formula; method; remark; result
amorphous Si0.71C0.17N0.12 (density 2.215 g/cm³); ML-r2SCAN; a learned potential made the glass; low-frequency dielectric constant 15.2
ZnSe (110) covered by NdMg2 (110); ML-r2SCAN+rVV10 with HSE06 band edges; "this method failed a lab check; 4f levels left out"; n-SBH 0.60 eV